Surrogate-model predictions (not calculations)

| Compound | Space group | Method | Frequency of the highest polar LO mode [cm-1] |
|---|---|---|---|
| InI3 (indium(III) iodide) | C2/m, monoclinic | ML-r2SCAN+rVV10 and r2SCAN | 173 |
| Y3O4F | R-3m, rhombohedral | ML-r2SCAN | 646 |
| BaZnGe2O6 | C2/c | ML-r2SCAN | 881 |
| ordered Ga0.2Al0.8Sb | I-4, tetragonal | ML-r2SCAN | 329 |
| potassium sodium sulfide KNaS | P4/nmm, tetragonal | ML-r2SCAN and r2SCAN+rVV10 | 292 |
| magnesium scandium chromium selenide Mg2ScCr3Se8 | R-3m, rhombohedral | ML-r2SCAN and PBEsol+U | 318 |
| ScTaO4 | Pnc2 | ML-r2SCAN | 840 |
| yttrium lithium oxide Y4Li4O11 | P1, triclinic | ML-r2SCAN | 895 |
| cesium lithium indium bromide Cs2LiInBr6 | R-3m, rhombohedral | ML-r2SCAN and r2SCAN+rVV10 | 287 |
| ScCu2BSe4 | I-4, tetragonal | ML-r2SCAN | 556 |
| nickel chromium niobium oxide Ni3Cr4NbO12 | P1, triclinic | ML-r2SCAN+U and HSE06 | 764 |
| Ta2RuO7F | Cmmm, orthorhombic | ML-r2SCAN and HSE06 | 930 |
| Sb2Si2O7 | C2/m | ML-r2SCAN | 1153 |
| CaMnSiC4(CH) | P212121, orthorhombic | ML-r2SCAN+U and HSE06 | 2551 |
| potassium yttrium selenide KYSe2 | R-3m, rhombohedral | ML-r2SCAN+rVV10 and r2SCAN | 236 |
| Sr4Nb2TeO12 | R3m | ML-r2SCAN | 870 |